Properties predicted by machine learning for materials that may not exist (not first-principles results)

Calculations on a nitrogen substitutional on antimony in Ti₂FePtSb₂ in I-42d, #122 (growth conditions giving the lowest defect formation energy) with ML-r2SCAN with HSE06 band edges (remark: further charges may be stable) yield a defect formation energy at mid-gap of 6.0 eV.
Calculations on the tellurium vacancy in Ti₂TeSe₆ in C2/m, #12 (growth conditions giving the lowest defect formation energy) with ML-r2SCAN+rVV10 with HSE06 band edges (remark: further charges may be stable) yield a defect formation energy at mid-gap of 0.8 eV.
With ML-r2SCAN with HSE06 band edges, we obtain for Cl on O's site in SrAl2O4 in Pba2 (in the growth that favours it most) (remark: further charges may be stable) a defect formation energy at mid-gap of 0.9 eV.
With ML-r2SCAN+rVV10 with HSE06 band edges, we obtain for a strontium interstitial in Sr₃AlAs₃ in Cmce, #64 (growth conditions giving the lowest defect formation energy) (remark: further charges may be stable) a defect formation energy at mid-gap of 2.7 eV.
Calculations on a hydrogen interstitial defect in B₂AsP in P3m1, #156 with an ML model of the study of a defect (r2SCAN+rVV10, against HSE06's band edges) (remark: further charges may be stable) yield an E_form (mid-gap Fermi level, growth conditions favoring the defect) of 2.9 eV.
With ML-r2SCAN with HSE06 band edges, we obtain for the antimony vacancy in BaSbAsO₆ in P312, #149 (growth conditions giving the lowest defect formation energy) (remark: further charges may be stable) a defect formation energy at mid-gap of 7.8 eV.
With an ML model of the study of a defect (r2SCAN, against HSE06's band edges), we obtain for a sulfur interstitial defect in Y₂Si₂O₇ in C2/m, #12 (remark: further charges may be stable) an E_form (mid-gap Fermi level, growth conditions favoring the defect) of 3.5 eV.
With ML-r2SCAN+rVV10 with HSE06 band edges, we obtain for a fluorine substitutional on tellurium in PrMgTlHg₂Te₅ in P-1, #2 (growth conditions giving the lowest defect formation energy) (remark: further charges may be stable) a defect formation energy at mid-gap of 1.4 eV.
With ML-r2SCAN with HSE06 band edges, we obtain for a tin substitutional on antimony in YMo₂SbO₉ in C2/c, #15 (growth conditions giving the lowest defect formation energy) (remark: further charges may be stable) a defect formation energy at mid-gap of 1.4 eV.
Calculations on a selenium substitutional on phosphorus in RuP₄ in P-1, #2 (growth conditions giving the lowest defect formation energy) with ML-r2SCAN with HSE06 band edges (remark: further charges may be stable) yield a defect formation energy at mid-gap of 0.8 eV.
With an ML model of the study of a defect (r2SCAN, against HSE06's band edges), we obtain for Na on Li's site in LiAlSi2As4 in Pc (remark: further charges may be stable) an E_form (mid-gap Fermi level, growth conditions favoring the defect) of 0.7 eV.
With ML-r2SCAN with HSE06 band edges, we obtain for the oxygen vacancy in ordered Na₁.₅Cs₀.₅O in Ibam, #72 (growth conditions giving the lowest defect formation energy) (remark: further charges may be stable) a defect formation energy at mid-gap of 0.7 eV.